{"formula": "SrCa2As2", "sg": "P-3m1, trigonal", "xc": "ML-HSE06", "predicted band gap [eV]": 2.21}
{"formula": "ThPtGa3", "sg": "Pbcm", "case": "(101) surface", "xc": "ML-r2SCAN", "E_vac − E_F [eV]": 3.94}
{"formula": "Ti4BiSb", "sg": "Cmmm, orthorhombic", "case": "(100) surface plane", "xc": "ML-r2SCAN", "E_vac − E_F [eV]": 3.94}
{"formula": "NiCl2·2H2O", "sg": "C2/m", "case": "(20-1) surface", "xc": "ML-r2SCAN+U", "E_surf [J m-2]": 0.21}
{"formula": "a-Zr0.83Si0.11Sr0.06O1.94", "xc": "ML-r2SCAN+rVV10", "remark": "a learned potential made the glass", "Young's modulus [GPa]": 124}
{"formula": "Ni3Sc on an a-ZrO2 substrate", "xc": "ML-r2SCAN", "remark": "a learned potential made the glass", "unrelaxed work of adhesion [J m-2]": 3.28}
{"formula": "CsSnF5", "sg": "P4/mmm, tetragonal", "xc": "ML-HSE06", "predicted band gap [eV]": 6.89}
{"formula": "YSc2P2Se", "sg": "Immm, orthorhombic", "xc": "ML-r2SCAN", "plasma energy ħω_p (r2SCAN) [eV]": 4.15}
{"formula": "LuMg13", "sg": "Fm-3c, cubic", "xc": "ML-r2SCAN", "predicted band gap [eV]": 0.00}
{"formula": "scheelite-type LiYF4 (101) covered by Ag (111)", "xc": "ML-r2SCAN+rVV10", "remark": "this method failed a lab check", "work of interfacial separation per unit area [J m-2]": 0.38}
{"formula": "Sn/Si0.9375Sn0.0625 on GaAs(001)", "xc": "ML-HSE06 + spin-orbit coupling", "remark": "this method failed a lab check", "valence band offset ΔE_v (positive if lower in Si0.9375Sn0.0625) [eV]": 0.67}
{"formula": "amorphous Al18.8Ga11.1Zr8.4O61.7", "xc": "ML-r2SCAN+rVV10", "remark": "a learned potential made the glass", "Young's modulus [GPa]": 137}
{"formula": "a-Al0.83B0.17O1.5", "xc": "ML-r2SCAN+rVV10", "remark": "a learned potential made the glass", "mass density (ρ) [g/cm3]": 3.00}
{"formula": "amorphous Sn74Ba22W4 oxide", "xc": "ML-r2SCAN+rVV10", "remark": "a learned potential made the glass", "Young's modulus [GPa]": 87}
{"formula": "a-Al0.79B0.15Zn0.06O1.47", "xc": "ML-r2SCAN+rVV10", "remark": "a learned potential made the glass", "formation energy per atom [eV/atom]": -3.03}
{"formula": "MgS (100) (Fm-3m) on top of ScPtSb (110) (F-43m)", "xc": "ML-r2SCAN+rVV10 with HSE06 band edges", "valence band offset ΔE_v (positive if lower in ScPtSb) [eV]": -2.77}
{"formula": "RuSi", "sg": "P213", "xc": "ML-r2SCAN+rVV10", "modulus of rigidity [GPa]": 115}
{"formula": "BiScTe3", "sg": "P21/m, monoclinic", "case": "(001) surface plane, from the bulk band edges", "xc": "ML-r2SCAN+rVV10", "ionization potential [eV]": 5.35}
{"formula": "V5H5F5O2Zn", "sg": "P2/c, monoclinic", "xc": "ML-HSE06", "predicted band gap [eV]": 2.37}
{"formula": "pseudobrookite-type Ta3N5 (011) covered by W (110)", "xc": "ML-r2SCAN+rVV10", "remark": "this method failed a lab check", "work of interfacial separation per unit area [J m-2]": 2.61}
{"formula": "amorphous Sr42Mg37Si21 oxide", "xc": "ML-HSE06", "remark": "a learned potential made the glass", "predicted band gap E_g including band-tail states [eV]": 4.69}
{"formula": "Ga7BN8", "sg": "Cm, monoclinic", "case": "Be replacing B (Be_B)", "xc": "ML-DD-RSH-CAM", "remark": "further charges may be stable", "trap level E_t − E_v (1−/0) [eV]": 0.57}
{"formula": "Tb2TeO2", "sg": "P-3m1", "case": "neutral O vacancy, O-rich", "xc": "ML-r2SCAN", "defect formation enthalpy ΔH_f [eV]": 6.42}
{"formula": "Sm3CuRhN6", "sg": "C2/c, monoclinic", "case": "(110) surface plane", "xc": "ML-r2SCAN", "E_surf [J m-2]": 1.17}